Approximate values from a learned model for materials that may not exist:

Q: What does ML-r²SCAN give for PaCu2Ga2 [P4/nmm]?
A: The G-modulus is 55 GPa.

Q: What does ML-r²SCAN give for Pd$_{3}$CuGa$_{2}$ [R3m, #160]?
A: The G-modulus is 38.6 GPa.

Q: What does ML-r2SCAN+U give for Fe$_{4}$Ge$_{3}$O$_{15}$ [R3, #146]?
A: The G-modulus is 63 GPa.

Task: estimate the ML-r2SCAN+rVV10 result for LaSc7Nb5SbS [Cmmm].
Answer: G-modulus 38.3 GPa